6H-SiC (0001) covered by YCo₅ by ML-r²SCAN -> interfacial energy 1.76 J m-2
diamond (111) covered by NbIr₃ by ML-r²SCAN -> interfacial energy 4.06 J m-2
AlAs (001) covered by ScGa₃ by ML-r²SCAN -> interfacial energy 0.34 J m-2
InAlP₂ (001) covered by NiGe by ML-r²SCAN -> interfacial energy 1.00 J m-2
InAs (110) covered by Zr₂Ni by ML-r²SCAN -> interfacial energy -0.54 J m-2
ScRh3 on ZnTe(001) by ML-r²SCAN -> interfacial energy 0.18 J m-2
H-terminated diamond (110) covered by Pt₃Si by ML-r²SCAN -> interfacial energy 0.43 J m-2
ZnO (101̄0) covered by CoSi₂ by ML-r²SCAN -> interfacial energy 0.44 J m-2